Estimates, from a fitted model

For each compound: ML-estimated band gap [eV]; ML-estimated polycrystalline bulk modulus [GPa]
NaBr0.8Cl0.2 | 7.01 21.6
Rh0.5025Ni0.1675S2 | 0.94 98
CuAl0.89Ga0.11O2 | 3.34 190
Cs2PdIF5 | 1.97 18.3
P-3m1 EuMg0.2Zn1.8As2 | 1.02 55
Ba2CdTe0.75Se0.25O6 | 3.29 125
In0.1Ag0.9ScZrS4 | 1.62 74
Sr0.5Ba1.5DyNbO6 | 3.81 139
Ba3La3Mn6O14 | 2.10 109
CuCoC4N4 | 3.08 43.0
Cs2Sn0.6In0.4I5.89 | 1.35 10.3
In0.26Ga0.74Sb0.24As0.76 | 0.73 66
Cu0.04Ni0.96O | 3.45 185
WK3O4F | 5.05 32.1
Hg2Ge2S5 | 2.37 25.0
EuHO1.7S0.3 | 2.63 87
Cs0.97Rb0.03H | 4.21 8.1
YEuP2S8 | 2.20 39.6
Cd0.89Cu0.11S | 2.00 63
Cu0.7Tl0.3AlS2 | 2.67 57
RbCoO2 | 1.40 62
InSb0.47As0.53 | 0.13 54
Bi8Nb6GdRb2O26 | 3.15 87
Co0.97Ni0.03TiO3 | 2.28 180